Formula, Symmetry, Theory, Remark, Result
AgCl6K2Tl, P21/c, ML-r2SCAN+rVV10, -, heat of formation -1.47 eV/atom
In (101)–single-layer WSi2N4 interface, -, ML-r2SCAN+rVV10 with HSE06 band edges, this method failed a lab check, n-type SBH 0.76 eV
NbPdTe2, P-3m1, ML-r2SCAN+rVV10, -, heat of formation -0.40 eV/atom
In0.3125Ga0.6875As/In0.3125Al0.375Ga0.3125As on InAs(001), -, ML-HSE06 + SOC, this method failed a lab check, conduction band offset ΔEc (positive if lower in In0.3125Ga0.6875As) 0.41 eV